However they are worded, all statements below give machine-learned estimates of the named method's results, not calculations or measurements. Some random noise has been added.

If surrogate HSE06 is used for one H atom in place of a host O atom as a nearest neighbour of Al at an interstitial site in TiO2 (I41/amd), the resulting binding energy (separated minus paired, all defects neutral) is 1.21 eV.
If you need the pair binding energy for the V_Ge defect with Mg at a site normally held by Ge as its nearest neighbour in SiGe, ordered as zinc blende (the real alloy is random) (remark: all defects neutral), surrogate HSE06 gives 2.6 eV.
Entry for SiGe with substitutional vanadium on the Ge site sitting right next to Pd at a site normally held by Ge: surrogate HSE06 binding energy (cost of moving the two defects far apart, all species neutral) = about 1.3 eV.
Within surrogate r2SCAN+rVV10, the work of separation for Os(0001) bonded to TiO2(100) (rutile structure) with O at 0.20 monolayer coverage in between (remark: this method failed a lab check: a work of adhesion's change between two substrates) comes to 1.0 J/m².
In this work, the work of adhesion (energy per area to part the interface into relaxed surfaces, leaving the impurity where the energy is lower) for an overlayer of TiAl(101) on baddeleyite-type HfO2(-111) with 0.15 ML of Mg at the buried interface (remark: this method failed a lab check: a work of adhesion's change between two substrates) at the surrogate r2SCAN+rVV10 level is 0.95 J/m².
The short answer is that the surrogate HSE06 neutral-pair binding energy (positive when the pair is more stable than its separate neutral parts) for Li substituting for Si and substitutional Hf on the Si site on neighbouring sites in silicon is about 2.9 eV.
Next is one Te atom in place of a host Si atom located at the Si(001)/MoN boundary (remark: an idealized interface), where surrogate r2SCAN puts the interfacial dopant segregation energy at -1.8 eV.
The predicted binding energy (energy released when two neutral defects form a neutral pair) for a complex of one La atom in place of a host Sn atom and a vacant O site at nearest-neighbour separation in SnO (P4/nmm), using surrogate HSE06, is 0.7 eV.
The surrogate HSE06 functional places the binding energy (energy released when two neutral defects form a neutral pair) for an interstitial Zr atom directly beside C at a site normally held by Si in Si (Fd-3m) at 0.3 eV.
As for silicon containing the Sr-on-Si substitution and a single La atom replacing Si as nearest neighbours, the pair binding energy (neutral charge states, negative if unbound) with surrogate HSE06 comes out at 1.9 eV.
